Properties predicted by machine learning for known or invented materials.

compound; symmetry; theory; plasma frequency [eV]
orthorhombic F4Pd3Pt; Pmm2; ML-r2SCAN; 1.52
cubic InAgZrSc; F-43m; ML-r2SCAN; 2.91
Sc6BiAs4; Cmcm; ML-r2SCAN+rVV10; 1.98
tetragonal MnMo2B2; I41/acd; ML-r2SCAN; 2.85
Ca4Al3Bi3Rh8Au2; P-4m2; ML-r2SCAN; 3.17
LaIrAlSbP; P4/nmm; ML-r2SCAN; 3.86
tetragonal In9Sc2Y; P4/mmm; ML-r2SCAN; 5.62
tetragonal Al12PdSc3; P4/mmm; ML-r2SCAN; 4.45
tetragonal Al4Nb5; I4/mmm; ML-r2SCAN; 3.22
orthorhombic PdAg2Sr6; Immm; ML-r2SCAN; 2.19
rhombohedral Ti5C3Se2; R-3m; ML-r2SCAN; 2.83
ScPtSn; Pnma; ML-r2SCAN; 3.83